Formula; Space group; Theory; Intensity reflection coefficient at 650 nm [%]
In3Sc7; #12; ML-DFT-r2SCAN; 54.9